Surrogate-model predictions

## ScS(100) (Fm-3m) grown on Au(100) (Fm-3m)
ML-estimated r2SCAN+rVV10 results
work of separation W_sep: 1.8 J/m²

## I41/amd Sn(100) on Imm2 Cu2GeTe3(010)
ML-estimated r2SCAN+rVV10 results
work of separation W_sep: 0.58 J/m²

## Fd-3m MgCu2(111) on P-3m1 Ti2O(0001)
ML-estimated r2SCAN+rVV10 results
work of separation W_sep: 4.12 J/m²

## YCu5(10-10) (P6/mmm) grown on Co2B(110) (I4/mcm)
ML-estimated r2SCAN+rVV10 results
work of separation W_sep: 3.73 J/m²

## Fm-3m Al(110) on R-3m Ba3P2O8(0001)
ML-estimated r2SCAN+rVV10 results
remark: this method failed a lab check: work of separation
work of separation W_sep: 0.4 J/m²

## Mo(110) on Ca-terminated orthorhombic perovskite-structured CaSnO3(010)
ML-estimated r2SCAN+rVV10 results
remark: this method failed a lab check: a work of adhesion's change between two substrates
work of separation W_sep: 1.46 J/m²

## Na3AgO2(001) (Ibam) grown on CaWO4(001) (I41/a)
ML-estimated r2SCAN+rVV10 results
work of separation W_sep: 0.62 J/m²

## TiSi2(111) (Fddd) grown on Mg(10-11) (P63/mmc)
ML-estimated r2SCAN+rVV10 results
work of separation W_sep: 1.6 J/m²

## AlSb(100) (F-43m) grown on Na3OCl(100) (Pm-3m)
ML-estimated r2SCAN+rVV10 results
work of separation W_sep: 1.71 J/m²

## P4/mmm TaRu(101) on Pm-3m YMg(110)
ML-estimated r2SCAN+rVV10 results
work of separation W_sep: 3.19 J/m²

## P63mc AlN(0001)A on Fm-3m KCl(100)
ML-estimated r2SCAN+rVV10 results
work of separation W_sep: 0.65 J/m²

## LuRh2(111) (Fd-3m) grown on LaNi2(111) (Fd-3m)
ML-estimated r2SCAN+rVV10 results
work of separation W_sep: 3.86 J/m²

## VNi3(112) (I4/mmm) grown on MoO3(100) (Pnma)
ML-estimated r2SCAN+rVV10 results
remark: this method failed a lab check: work of separation
work of separation W_sep: 1.86 J/m²

## Ta4AlC3(0001) (P63/mmc) grown on CoAl(110) (Pm-3m)
ML-estimated r2SCAN+rVV10 results
work of separation W_sep: 4.79 J/m²

## PbS(100) (Fm-3m) grown on CdTe(100) (F-43m)
ML-estimated r2SCAN+rVV10 results
work of separation W_sep: 0.4 J/m²

## Ag(110) (Fm-3m) grown on TiGa3(112) (I4/mmm)
ML-estimated r2SCAN+rVV10 results
work of separation W_sep: 1.87 J/m²

## ZrMo2(100) (Fd-3m) grown on TlBr(100) (Pm-3m)
ML-estimated r2SCAN+rVV10 results
remark: this method failed a lab check: work of separation
work of separation W_sep: 1.5 J/m²

## CuAu(101) on rock salt-structured LiCl(110)
ML-estimated r2SCAN+rVV10 results
remark: this method failed a lab check: a work of adhesion's change between two substrates
work of separation W_sep: 0.49 J/m²

## Ti3AlN(110) (Pm-3m) grown on CuAu3(100) (Pm-3m)
ML-estimated r2SCAN+rVV10 results
work of separation W_sep: 3.99 J/m²

## I4/mmm TiAl3(112) on I4/mmm Gd2BiO2(101)
ML-estimated r2SCAN+rVV10 results
work of separation W_sep: 1.3 J/m²

## Pm-3m HoTl(110) on Pmc21 AlInN2(100) [wurtzite (11-20)]
ML-estimated r2SCAN+rVV10 results
remark: this method failed a lab check: work of separation
work of separation W_sep: 2.24 J/m²

## Re(0001) (P63/mmc) grown on Cu2MgSiS4(010) (Pmn21)
ML-estimated r2SCAN+rVV10 results
remark: this method failed a lab check: work of separation
work of separation W_sep: 1.69 J/m²

## I4/mcm Hf2Si(101) on Fm-3m YSe(100)
ML-estimated r2SCAN+rVV10 results
work of separation W_sep: 1.88 J/m²

## RbCl(110) (Fm-3m) grown on LaAlO3(110) (Pm-3m)
ML-estimated r2SCAN+rVV10 results
work of separation W_sep: 0.51 J/m²

## Cd(0001) on CoSi2(111) (fluorite structure)
ML-estimated r2SCAN+rVV10 results
remark: this method has passed no lab check, and failed one on pairs that react
work of separation W_sep: 1.77 J/m²

## LiPd(0001) (P-6m2) grown on Au(110) (Fm-3m)
ML-estimated r2SCAN+rVV10 results
work of separation W_sep: 2.95 J/m²

## ScSb(100) (Fm-3m) grown on VTc(100) (Pm-3m)
ML-estimated r2SCAN+rVV10 results
work of separation W_sep: 4.12 J/m²

## ZnTiO3(0001) (R-3) grown on PbSe(111) (Fm-3m)
ML-estimated r2SCAN+rVV10 results
work of separation W_sep: 0.62 J/m²

## ZrSi(001) (Cmcm) grown on ZnS(10-10) (P63mc)
ML-estimated r2SCAN+rVV10 results
remark: this method failed a lab check: work of separation
work of separation W_sep: 1.21 J/m²

## Mo2N(001) (I41/amd) grown on TiO2(100) (P42/mnm)
ML-estimated r2SCAN+rVV10 results
remark: this method failed a lab check: work of separation
work of separation W_sep: 1.8 J/m²

## SrNb4O6(001) (P4/mmm) grown on NbGe2(10-10) (P6222)
ML-estimated r2SCAN+rVV10 results
work of separation W_sep: 1.62 J/m²

## Cu(111) (Fm-3m) grown on Rh2P(100) (Fm-3m)
ML-estimated r2SCAN+rVV10 results
work of separation W_sep: 3.75 J/m²